Within ML-r²SCAN with HSE06 band edges, a MoNi3 contact to GaAs(100) (remark: this method failed a lab check) is found to have a Schottky barrier Φ_n of 0.72 eV. a-Ni0.51B0.49 was studied in ML-r²SCAN (remark: a learned potential made the glass), where its ΔE_f equals -0.10 eV/atom. The (010) surface of ZrAu4In [Cmmm] was studied in ML-RPBE, where its DFT-RPBE CO adsorption energy equals -0.26 eV. Al1 B4 Re3 [Pmmm, no. 47] was studied in ML-r²SCAN, where its K_0 equals 311 GPa. Within ML-r²SCAN, Co4 O9 Sr3 [P-1, no. 2] is found to have a predicted energy gap of 0.57 eV. Within ML-r²SCAN+rVV10, Ta(110) on a TaSi2(0001) substrate (remark: this method failed a lab check) is found to have a work of interfacial separation per unit area of 5.13 J m⁻². Within ML-r²SCAN+rVV10, a-Ge0.17Se0.61S0.22 (remark: a learned potential made the glass) is found to have a ΔE_f of -0.07 eV/atom. Li2MoO4 (lithium molybdate) [Fd-3m, no. 227] was studied in ML-r²SCAN, where its high-frequency dielectric constant ε_∞ (r2SCAN) equals 3.41. Within ML-HSE06, Bi2MnSe4 [C2/m] is found to have a conduction-band effective mass of 0.28 m_e. the interface of GaSb with In0.625Al0.3125Ga0.0625As, pseudomorphic on Zn0.3125Cd0.6875S(001) was studied in ML-HSE06 with spin–orbit coupling (remark: this method failed a lab check), where its conduction band offset (In0.625Al0.3125Ga0.0625As relative to GaSb) equals -0.44 eV. a-Sn0.17Te0.48Se0.35 was studied in ML-r²SCAN+rVV10 (remark: a learned potential made the glass), where its ΔE_f equals -0.05 eV/atom. Within ML-r²SCAN, the Al2 Ga5 Zn2 (100) surface [P-1, no. 2] is found to have a γ_surf of 0.56 J m⁻².